- RbLiCeBr6 in P-31c: ML-r2SCAN+rVV10 mh* 11.5 m0